Fm-3m BaTe(100) on Pmc21 AlInN2(010) [wurtzite (10-10)] by ML-r2SCAN+rVV10 with HSE06 band edges → barrier height for holes going from BaTe to AlInN2 0.64 eV
a-Zn0.44Sn0.39Ga0.1In0.07O1.475 by ML-r2SCAN+rVV10 (remark: a learned potential made the glass) → energy of formation -1.72 eV atom⁻¹
Ag (100)/PtSi (011), coincidence cell 2 by ML-r2SCAN+rVV10 (remark: this method failed a lab check) → work of separation (WoS) 2.11 J/m2
BaAg13MoPdPt (Cm) by ML-r²SCAN → heat of formation -0.01 eV atom⁻¹
W7Mn5Zn2Si22 (P4/mmm) by ML-r²SCAN → modulus of rigidity (G) 173 GPa
Sr8O7 (R-3m) by ML-optB86b-vdW → estimated band gap 0.00 eV
RbK7Co2O6 (001) surface (C2/m), from the bulk band edges by ML-HSE → ionization potential 2.32 eV
SnIrO4 (I4_1/amd) by ML-r²SCAN → modulus of rigidity (G) 96 GPa